crystal  space group  theory  bulk modulus [GPa]
YTa2P3  P4/mmm  ML-r²SCAN  145
BaMgZn14Pd2Rh2Au  Imm2, #44  ML-r²SCAN  94
Sr3NdGaRu2O7  P-6m2, #187  ML-r²SCAN  130
H12Pb4C8N27O12  P-1, #2  ML-r²SCAN+rVV10  29.5
Ca8Ni15O21(BO5)(O2)7  P1, #1  ML-r²SCAN+U  95
Hf2As3  Pmmn, #59  ML-r²SCAN+rVV10  123
TbSb6Mo3Au3  Immm, #71  ML-r²SCAN  110
YRh2  Cmmm, #65  ML-GGA-PBEsol  164
MnNiRhAl  F-43m  ML-r²SCAN  185
Bi8ZrAs7S24  P1, #1  ML-r²SCAN+rVV10  28.7
NaTaWN4  P21/m  ML-r²SCAN  72
Ag2AuZn6  C2/c, #15  ML-r²SCAN  101